* interface of CaₓPb₁₋ₓZrO₃ (x = 0.5) with KTaₓNb₁₋ₓO₃ (x = 0.5), (001) orientation, at the in-plane lattice constant of SrTiO₃: an ML model of a dielectric-dependent hybrid + spin-orbit coupling (remark: this method failed a lab check) valence band offset of the first layer with respect to the second layer 1.26 eV
* interface of PbSnO₃ with CaHfₓTi₁₋ₓO₃ (x = 0.25), (001) orientation, at the in-plane lattice constant of KTaO₃: an ML model of a dielectric-dependent hybrid + spin-orbit coupling (remark: this method failed a lab check) valence band offset of the first layer with respect to the second layer 0.61 eV
* interface of CaHfTe₃ with AgNbO₃, (001) orientation, at the in-plane lattice constant of LSAT: an ML model of a dielectric-dependent hybrid + spin-orbit coupling (remark: this method failed a lab check) valence band offset of the first layer with respect to the second layer -0.37 eV
* β-Al1.25In0.5Ga0.25O3/β-Ga2O3 on β-In0.25Ga1.75O3(010): an ML model of a dielectric-dependent hybrid + spin-orbit coupling (remark: this method failed a lab check) valence band offset of the first layer with respect to the second layer -0.18 eV
* interface of β-AlGaO₃ with β-(AlₓGa₁₋ₓ)₂O₃ (x = 0.75), (010) orientation, at the in-plane lattice constant of β-Al₀.₅In₀.₂₅Ga₁.₂₅O₃: an ML model of a dielectric-dependent hybrid + spin-orbit coupling (remark: this method failed a lab check) valence band offset of the first layer with respect to the second layer 0.14 eV
* YInO3/CaHfO3 on LaScO3(001): an ML model of a dielectric-dependent hybrid + spin-orbit coupling (remark: this method failed a lab check) valence band offset of the first layer with respect to the second layer 0.64 eV
* interface of β-AlₓIn₁₋ₓGaO₃ (x = 0.75) with β-Al₁.₂₅In₀.₅Ga₀.₂₅O₃, (010) orientation, at the in-plane lattice constant of β-Al₀.₇₅Ga₁.₂₅O₃: an ML model of a dielectric-dependent hybrid + spin-orbit coupling (remark: this method failed a lab check) valence band offset of the first layer with respect to the second layer 0.15 eV
* interface of LaScO₃ with BaₓSr₁₋ₓTiO₃ (x = 0.5), (001) orientation, at the in-plane lattice constant of SrTiO₃: an ML model of a dielectric-dependent hybrid + spin-orbit coupling (remark: this method failed a lab check) valence band offset of the first layer with respect to the second layer -0.22 eV
* interface of β-Al₀.₅In₀.₂₅Ga₁.₂₅O₃ with β-InLuS₃, (2̄01) orientation, at the in-plane lattice constant of β-Ga₂O₃: an ML model of a dielectric-dependent hybrid + spin-orbit coupling (remark: this method failed a lab check) valence band offset of the first layer with respect to the second layer -0.41 eV
* interface of β-Al₀.₂₅In₀.₅Ga₁.₂₅O₃ with β-Al₁.₅In₀.₂₅Ga₀.₂₅O₃, (010) orientation, at the in-plane lattice constant of β-Ga₂O₃: an ML model of a dielectric-dependent hybrid + spin-orbit coupling (remark: this method failed a lab check) valence band offset of the first layer with respect to the second layer 0.33 eV
* interface of KTaO₃ with CaZrₓTi₁₋ₓO₃ (x = 0.5), (001) orientation, at the in-plane lattice constant of BiScO₃: an ML model of a dielectric-dependent hybrid + spin-orbit coupling (remark: this method failed a lab check) valence band offset of the first layer with respect to the second layer 0.18 eV
* interface of β-(InₓGa₁₋ₓ)₂O₃ (x = 0.125) with β-(AlₓGa₁₋ₓ)₂O₃ (x = 0.375), (001) orientation, at the in-plane lattice constant of β-Al₀.₂₅In₀.₂₅Ga₁.₅O₃: an ML model of a dielectric-dependent hybrid + spin-orbit coupling (remark: this method failed a lab check) valence band offset of the first layer with respect to the second layer 0.02 eV
* interface of LaₓY₁₋ₓInO₃ (x = 0.5) with SrZrO₃, (001) orientation, at the in-plane lattice constant of BaTiO₃: an ML model of a dielectric-dependent hybrid + spin-orbit coupling (remark: this method failed a lab check) valence band offset of the first layer with respect to the second layer 0.69 eV
* KTa0.5Nb0.5O3/CaZr0.75Sn0.25O3 on SrTiO3(001): an ML model of a dielectric-dependent hybrid + spin-orbit coupling (remark: this method failed a lab check) valence band offset of the first layer with respect to the second layer 0.31 eV
* interface of β-Al₁.₂₅In₀.₂₅Ga₀.₅O₃ with β-Al₀.₂₅In₀.₅Ga₁.₂₅O₃, (010) orientation, at the in-plane lattice constant of β-Al₁.₅In₀.₂₅Ga₀.₂₅O₃: an ML model of a dielectric-dependent hybrid + spin-orbit coupling (remark: this method failed a lab check) valence band offset of the first layer with respect to the second layer -0.33 eV
* BaSn0.25Ti0.75O3/BaSnO3 on NdScO3(001): an ML model of a dielectric-dependent hybrid + spin-orbit coupling (remark: this method failed a lab check) valence band offset of the first layer with respect to the second layer 0.55 eV